- Nb3Ta2Zr in P4/mmm, no. 123: ML-r2SCAN meta-GGA bulk resistivity at room temperature 41 uOhm cm
- B3HfTa in Cmcm, no. 63: ML-r2SCAN meta-GGA bulk resistivity at room temperature 9 uOhm cm
- Ge28N29Ti9Zr7 in I4mm, no. 107: ML-r2SCAN meta-GGA bulk resistivity at room temperature 50 uOhm cm
- Sr4MgZn12GeRh14 in P2/m: ML-r2SCAN meta-GGA bulk resistivity at room temperature 24 uOhm cm
- Ba3CoCuAu in Pbcm: ML-PBEsol+SOC bulk resistivity at room temperature 110 uOhm cm
- AgSnY in P63mc, no. 186: ML-DFT (PBEsol) bulk resistivity at room temperature 29 uOhm cm
- NbW3 in P4/mmm, no. 123: ML-PBEsol+SOC bulk resistivity at room temperature 4.5 uOhm cm
- AgAu8Cr in Pm, no. 6: ML-DFT (PBEsol) bulk resistivity at room temperature 10 uOhm cm
- C2MnN3Th4 in Pm, no. 6: ML-r2SCAN meta-GGA bulk resistivity at room temperature 55 uOhm cm
- Ni14Si9Ti6Zn2Zr6 in P1, no. 1: ML-DFT (PBEsol) bulk resistivity at room temperature 107 uOhm cm
- Ta5GeSb3 in P63/mcm: ML-r2SCAN meta-GGA bulk resistivity at room temperature 86 uOhm cm
- K7CsTe in P-6m2: ML-r2SCAN meta-GGA bulk resistivity at room temperature 10 uOhm cm
- CaGe4La2 in Imm2, no. 44: ML-r2SCAN meta-GGA bulk resistivity at room temperature 94 uOhm cm
- Co3Cu2Sc in P6/mmm, no. 191: ML-r2SCAN meta-GGA bulk resistivity at room temperature 15 uOhm cm
- BeC3Hf3 in Cmcm, no. 63: ML-r2SCAN meta-GGA bulk resistivity at room temperature 20 uOhm cm
- LaPd2Zr in C2/m, no. 12: ML-r2SCAN meta-GGA bulk resistivity at room temperature 52 uOhm cm
- Ca2Pd6N in Fm-3m: ML-r2SCAN meta-GGA bulk resistivity at room temperature 31 uOhm cm
- AlDy2 in Pnma, no. 62: ML-r2SCAN meta-GGA bulk resistivity at room temperature 103 uOhm cm
- Sc5SiS4 in I4/m: ML-r2SCAN meta-GGA bulk resistivity at room temperature 22 uOhm cm
- Hg2PmTe in Cmcm, no. 63: ML-r2SCAN meta-GGA bulk resistivity at room temperature 59 uOhm cm
- Ir2MnIn in Fm-3m: ML-DFT (PBEsol) bulk resistivity at room temperature 24 uOhm cm
- PdSr in Cmcm, no. 63: ML-r2SCAN meta-GGA bulk resistivity at room temperature 24 uOhm cm
- Ca2NbO6Ti in P21/c, no. 14: ML-r2SCAN meta-GGA bulk resistivity at room temperature 33 uOhm cm
- AuCdZr in P63/mmc, no. 194: ML-r2SCAN meta-GGA bulk resistivity at room temperature 33 uOhm cm
- Ca3Fe3SiB9Pt2 in P31m: ML-r2SCAN meta-GGA bulk resistivity at room temperature 76 uOhm cm
- CaCu4Al8 in I4/mmm: ML-r2SCAN meta-GGA bulk resistivity at room temperature 10 uOhm cm
- ZrHf3N4 in Cmmm: ML-r2SCAN meta-GGA bulk resistivity at room temperature 16 uOhm cm
- B4Fe3Ru3Tb2 in P4mm, no. 99: ML-r2SCAN meta-GGA bulk resistivity at room temperature 58 uOhm cm
- Zr5ZnAs3 in P63/mcm: ML-r2SCAN meta-GGA bulk resistivity at room temperature 56 uOhm cm
- AsHf7N6Ti3 in Fm-3m, no. 225: ML-PBEsol+SOC bulk resistivity at room temperature 77 uOhm cm
- CMg2MnV3 in R3m, no. 160: ML-DFT (PBEsol) bulk resistivity at room temperature 58 uOhm cm
- GaRh2V in Fm-3m, no. 225: ML-DFT (PBEsol) bulk resistivity at room temperature 83 uOhm cm